# Properties predicted by machine learning for real and hypothetical materials

a Rh3Te2 contact to Ge(100) was studied in ML-r²SCAN, where its interface energy equals 0.16 J/m².
Within ML-r²SCAN, a Sc3FeC4 contact to In2AsP(001) is found to have an interface energy of -0.45 J/m².
Within ML-r²SCAN, PtGa2 on AlN(000-1) is found to have an interface energy of 1.88 J/m².
Within ML-r²SCAN, a RhSn contact to 6H-SiC(000-1) is found to have an interface energy of 1.30 J/m².